Output of a DFT surrogate for materials that may not exist (not simulated directly).

ML-r2SCAN, quasi-harmonic to first order run on RaSeO3 in R-3m finished: direction-averaged linear expansion coefficient αL(300 K) computed with the r2SCAN functional = 19 ppm/K
ML-DFT-r2SCAN run on orthorhombic Pr4P2Se3 in Immm, #71 finished: G = 35 GPa